A fitted model's guesses (not calculations).

We ran ML-r2SCAN on tetragonal Au₄GaZr (space group #123) and found that its ε2^inter(5 eV) is 8.16.

When orthorhombic Y₂TmSnSbTe₄ (space group #71) is calculated with ML-r²SCAN+rVV10, the intensity reflection coefficient at 450 nm is 39.5 %.

We ran ML-r²SCAN+rVV10 and r²SCAN on Nb3Bi3BSF31 (space group P21/c) and found that its total IR intensity is 13554 km/mol.

When Sr2YPaO6 (space group R3) is calculated with ML-r²SCAN shifted to the HSE06 gap, the direct optical absorption onset E_onset at 10 μm⁻¹ is 6.17 eV.

When rhombohedral InGeTe₂ (space group #166) is calculated with ML-r2SCAN, the lattice vibrational free energy at 600 K is -257 meV/atom.

When cubic Y₆Pt₁₃Cu₄ (space group #229) is calculated with ML-r2SCAN, the DOS at EF is 0.313 per eV per atom.

When orthorhombic ordered CaGa₀.₅Al₀.₅ (space group #63) is calculated with ML-r2SCAN, the ε2^inter(1 eV) is 24.2.

When triclinic Cs₇Zn₁₂GaSe₁₆ (space group #1) is calculated with ML-r²SCAN+rVV10, the ρ is 4.98 g/cm^3.

We ran ML-r2SCAN on monoclinic La₃V₄Sb₂ (space group #4) and found that its bulk modulus is 60 GPa.

We ran ML-r2SCAN on orthorhombic Fe₄Ir₉Rh₃ (space group #36) and found that its lattice vibrational free energy at 200 K is 7.3 meV/atom.

We ran ML-r²SCAN+rVV10 on cubic K₂HgAsBr₆ (space group #218) and found that its cohesive energy per atom is 2.47 eV atom⁻¹.

When tetragonal CaSc₅Ni₆ (space group #121) is calculated with ML-r2SCAN, the ε2^inter(2 eV) is 8.3.

We ran ML-r²SCAN+U+rVV10 on triclinic chromium tribromide (space group #2) and found that its lattice vibrational free energy at 600 K is -181 meV/atom.

When Ba2Fe(PO4)3 (space group C2/c) is calculated with ML-r²SCAN+U shifted to the HSE06 gap, the linear absorption coefficient (direct transitions, 589 nm) is 12.0 per μm.

We ran ML-r2SCAN on Co4Ir3Ru9 (space group Pm-3m) and found that its lattice vibrational free energy at 50 K is 31.4 meV/atom.

We ran ML-r²SCAN+U on NiMn3Cr2(CaO4)6 (space group P1) and found that its net magnetization is 0.047 T.